Surrogate-model predictions

Hf0.5Zr0.5O2 in hafnia's polar orthorhombic form, with Hf and Zr in alternate (001) planes, interstitial Mn atoms in the 0 charge state by ML-estimated r2SCAN -> migration barrier 1.86 eV